These calculated values have been blurred a little, so none is exact

* GaN, diffusion of interstitial Au, 1+ charge state: approximate HSE06 hybrid DFT 2D migration barrier in the (0 0 1) plane 1.12 eV
* ferroelectric orthorhombic HfO2, W at the Hf position: approximate HSE06 hybrid DFT E_CBM - E(+/0) 3.23 eV
* Al2O3 in C2/m, No. 12, diffusion of interstitial Br, θ-phase, 1+ charge state: approximate r2SCAN meta-GGA migration barrier Em in the [0 1 0] direction 0.58 eV
* m-ZrO2, complex of F at the O position and a vacancy on the Zr sublattice: approximate HSE06 hybrid DFT (remark: the host may rearrange around F_O–v_Zr(0); F_O–v_Zr can rearrange into a lower defect) E(0/3−) - E_VBM 1.85 eV